Surrogate-model predictions

{"formula": "FeAl6(111)/LiGa(100)", "xc": "ML-predicted r²SCAN+rVV10", "W_sep [J/m2]": 1.6}
{"formula": "CuAu3(110)/Pd4Se(100)", "xc": "ML-predicted r²SCAN+rVV10", "W_sep [J/m2]": 3.11}
{"formula": "YAg(110)/Ta5N6(10-10)", "xc": "ML-predicted r²SCAN+rVV10", "W_sep [J/m2]": 3.3}
{"formula": "V3Si(110)/MoSe2(0001)", "xc": "ML-predicted r²SCAN+rVV10", "remark": "this method failed a lab check: work of separation", "W_sep [J/m2]": 1.52}